Rough figures, taken from calculations and perturbed at random.

When diffusion of gold-site silver via gold vacancies in Au is treated with approximate r²SCAN, the monovacancy formation energy is 0.52 eV.
Next is the aluminum arsenide/In<sub>0.375</sub>Al<sub>0.625</sub>As<sub>0.25</sub>P<sub>0.75</sub> heterojunction, strained to GaAs (001), where approximate HSE06 with spin–orbit coupling puts the valence band offset ΔE<sub>v</sub> (positive if lower in In<sub>0.375</sub>Al<sub>0.625</sub>As<sub>0.25</sub>P<sub>0.75</sub>) at 0.32 eV.
Applied to diffusion of arsenic-site nitrogen via arsenic vacancies in GaAs (q=+1), approximate r²SCAN gives the energy of the highest saddle point for an impurity jump as 2.2 eV.
When Pb in place of Ge or Si at the interface of Si0.5Ge0.5 on Si(111) (1.95×10¹⁴ per cm²) (remark: the alloy is an ordered stand-in) is treated with approximate HSE06, the energy change on moving the impurity from bulk silicon to the interface is -0.03 eV.
The entry for Ti migration by the interstitial mechanism in GaN (P63mc, wurtzite, charge +2, unpaired electrons: 2) (remark: If the spin changes on the way, to 0 unpaired electrons, the barrier in r2SCAN could be as low as 1.26 eV; If the spin changes on the way, to 0 unpaired electrons, the barrier in HSE06 could be as low as 1.52 eV) records the approximate HSE06 migration barrier within the (0 0 1) plane as 2.1 eV.
The table lists the approximate r²SCAN ΔE (replacing Si in Si<sub>0.75</sub>Ge<sub>0.25</sub> atomic layer 6, with respect to the main interface site) for Bi substituting for Ge or Si at the Si/Si<sub>0.75</sub>Ge<sub>0.25</sub>(001) interface (2D concentration of 1.66×10¹⁴ atoms per cm²) (remark: the alloy is an ordered stand-in) as 0.1 eV.
